{"formula": "hexagonal InN", "sg": "P6₃mc", "case": "O on the N site", "xc": "an ML model of the study of a defect (r2SCAN, against HSE06's band edges)", "remark": "further charges may be stable", "E_f(defect) at E_F = (E_V + E_C)/2 for the most favorable chemical potentials [eV]": -0.86}
{"formula": "Ag3AsS4", "sg": "Pmn21", "case": "(110) surface, from the bulk band edges", "xc": "ML-r2SCAN meta-GGA", "ionization energy [eV]": 5.66}
{"formula": "(331)-oriented cubic YPtTaO₆ surface", "sg": "F-43m", "xc": "an ML model of the study of adsorption in HSE06+D4 (starting from r2SCAN's structures)", "E_ads of NH₃ (HSE06+D4) [eV]": -2.58}
{"formula": "melt-quenched amorphous Si₀.₆₆Y₀.₃₄O₁.₂₆₄N₀.₃₇₇", "xc": "ML-r2SCAN meta-GGA", "remark": "a learned potential made the glass", "predicted E_g (with band tails) [eV]": 3.75}
{"formula": "hexagonal BaLaGe₄N₇", "sg": "P6₃mc", "xc": "ML-r2SCAN meta-GGA", "effective mass of a hole (m*_h) [m₀]": 2.46}
{"formula": "orthorhombic CeV₃(BO₃)₄", "sg": "Amm2", "case": "T = 300 K", "xc": "ML-r2SCAN meta-GGA", "isotopically pure κ_ph [W m-1 K-1]": 7.1}
{"formula": "triclinic Ca₂Pd₃CuSn₄", "sg": "P1", "xc": "ML-r2SCAN meta-GGA", "plasma frequency [eV]": 4.90}
{"formula": "melt-quenched amorphous Si₆As₄₄Te₅₀", "xc": "ML-r2SCAN+D3", "remark": "a learned potential made the glass", "energy of formation [eV atom⁻¹]": 0.10}
{"formula": "tetragonal TiW₂Mn", "sg": "P4/nmm", "xc": "ML-r2SCAN meta-GGA", "bulk modulus K [GPa]": 211}
{"formula": "melt-quenched amorphous 69.5In₂O₃·30.5TeO₂", "xc": "ML-r2SCAN with HSE06's shift", "remark": "a learned potential made the glass; this method failed a lab check", "predicted E_g (Tauc) [eV]": 2.44}
{"formula": "melt-quenched amorphous Sn₉In₆Te₄₈Se₃₇", "xc": "ML-r2SCAN meta-GGA", "remark": "a learned potential made the glass", "static relative permittivity ε_r": 26.4}
{"formula": "rhombohedral Zr₂Zn₁₆Al", "sg": "R3m", "xc": "ML-r2SCAN meta-GGA", "plasma frequency [eV]": 3.91}